Approximate values from a learned model for possibly hypothetical materials.

glassy silicon aluminum yttrium oxide (Al/(Si+Al+Y) = 0.43, Y/(Si+Al+Y) = 0.1)
functional: ML-r2SCAN+rVV10
remark: a learned potential made the glass
E: 93 GPa